Machine-learning estimates, not calculations

compound, method, remark, ideal work of separation (W_sep) [J/m2]
monoclinic Pt5Se4(001)/cubic SrTiO3(110), ML-estimated r2SCAN+rVV10, this method failed a lab check: work of separation, 0.6
orthorhombic Sc2S3(001)/cubic CuI(110), ML-estimated r2SCAN+rVV10, -, 0.48
rhombohedral Ni3C(11-23)/trigonal MgBr2(0001), ML-estimated r2SCAN+rVV10, this method failed a lab check: work of separation, 0.37
Pm-3m YPd3(111) on Pnnm CuSe2(010), ML-estimated r2SCAN+rVV10, -, 2.01
Fm-3m TiN(100) on Pnma Cr3C2(001), ML-estimated r2SCAN+rVV10, -, 2.83
hexagonal V2AlC(0001)/cubic HfW2(111), ML-estimated r2SCAN+rVV10, -, 5.61
monoclinic CoGe(110)/orthorhombic perovskite SrRuO3(010), ML-estimated r2SCAN+rVV10, -, 2.5
cubic TiN(100)/CrB-type TaB(010), ML-estimated r2SCAN+rVV10, -, 2.8
tetragonal Mo5Ge3(110)/cubic Ca(111), ML-estimated r2SCAN+rVV10, -, 2.31
cubic SrMg(111)/cubic LaSe(100), ML-estimated r2SCAN+rVV10, -, 0.88
B2 PrHg(111)/cubic CdTe(111)A, ML-estimated r2SCAN+rVV10, this method failed a lab check: work of separation, 1.69
cubic AlSb(110)/cubic BeS(110), ML-estimated r2SCAN+rVV10, -, 0.2
Pm-3m ZrIr3(100) on Fd-3m YNi2(100), ML-estimated r2SCAN+rVV10, -, 4.37
trigonal SrMg2As2(0001)/trigonal Sm2O2S(01-11), ML-estimated r2SCAN+rVV10, -, 0.82
Pnma LaGaO3(100) on Fm-3m Li2S(110), ML-estimated r2SCAN+rVV10, -, 1.51
Pm-3n Nb3Au(111) on C2221 Y3TaO7(110), ML-estimated r2SCAN+rVV10, this method failed a lab check: work of separation, 2.25